Machine-learning estimates, not calculations

compound & system & functional & result \\
\hline
CoSi2 & Hf(Si) diffusing via V(Si), fluorite-type & ML-predicted r2SCAN & activation energy for migration 2.21 eV \\
polar orthorhombic HfO2 & complex of substitutional Mn on the Hf sublattice and Si in place of one Hf atom & ML-HSE06 & binding energy of the complex formed via Mn_Hf(+2) + Si_Hf(+1) → Mn_Hf–Si_Hf(+3) 0.45 eV \\